These calculated values have been blurred a little, so none is exact

* Hf1 O4 Zr1 (Pc), (H$_{i}$–H$_{i}$) defect complex, ordered alloy: approximate HSE06 hybrid DFT binding energy for H$_{i}$[1-] + H$_{i}$[1-] ⇌ (H$_{i}$–H$_{i}$)[2-] (isolated defects minus complex) 0.3 eV
* Si, (Zn$_{Si}$–C$_{Si}$) defect complex: approximate HSE06 hybrid DFT trap level E$_t$ − E$_v$ (1-/2-) 1.06 eV
* Al2O3 (R-3c), Mo migration by the interstitial mechanism, corundum, charge +2, unpaired electrons: 2: approximate r2SCAN meta-GGA (remark: 1 of the search's elastic bands or relaxations gave no result, which could hide a lower path) ΔE$_m$ ([0 0 1] direction) 3.53 eV
* baddeleyite-type HfO$_2$, (H$_{i}$–Ta$_{Hf}$) defect complex: approximate HSE06 hybrid DFT binding energy for Ta$_{Hf}$[0] + H$_{i}$[1-] ⇌ (Ta$_{Hf}$–H$_{i}$)[1-] (isolated defects minus complex) 0.52 eV
* monoclinic ZrO$_2$ (P2$_1$/c), (H$_{i}$–Si$_{Zr}$) defect complex: approximate HSE06 hybrid DFT binding energy for Fermi level at the host's own trapped hole's level (isolated defects minus complex) 0.2 eV
* Ga1 N1, (v$_{Ga}$–Mn$_{Ga}$) defect complex: approximate HSE06 hybrid DFT trap level E$_t$ − E$_v$ (1-/2-) 1.91 eV
* zinc-blende GaAs (F-43m), O on As's site next to Si on Ga's site: approximate HSE06 hybrid DFT binding energy for neutral defects (isolated defects minus complex) 1.18 eV
* Al1 N1, (v$_{Al}$–Sc$_{Al}$) defect complex: approximate HSE06 hybrid DFT (remark: Sc_Al–v_Al can rearrange into a lower defect) trap level E$_t$ − E$_v$ (1-/2-) 2.53 eV
* O2 Si1 (P3$_2$21), migration of the Br interstitial, α-quartz, charge state +1: approximate r2SCAN meta-GGA ΔE$_m$ ([0 0 1] direction) 0.23 eV
* In1 P1, diffusion of the Ga$_{In}$-v$_{In}$ complex, charge state -3: approximate r2SCAN meta-GGA three-dimensional migration energy 2.28 eV
* tetragonal GeO$_2$, (N$_{O}$–Al$_{Ge}$) defect complex: approximate HSE06 hybrid DFT (remark: Al_Ge–N_O(+3) has rearranged away from the named sites) trap depth E$_c$ − E$_t$ (3+/1-) 2.78 eV
* 4H-SiC, (H$_{i}$–v$_{Si}$) defect complex: approximate HSE06 hybrid DFT (remark: v_Si–H_i can rearrange into a lower defect) trap level E$_t$ − E$_v$ (2-/3-) 2.65 eV
* ZrSiO4 (I41/amd), F on O's site next to interstitial H: approximate HSE06 hybrid DFT binding energy for F$_{O}$[1+] + H$_{i}$[1-] ⇌ (F$_{O}$–H$_{i}$)[0] (isolated defects minus complex) 1.2 eV